formula & space group & theory & remark & highest Γ-point phonon frequency [cm-1] \\
\hline
rhombohedral CsBiS$_2$ & R$\bar{3}$m & ML-r²SCAN+rVV10 & without LO-TO splitting & 249 \\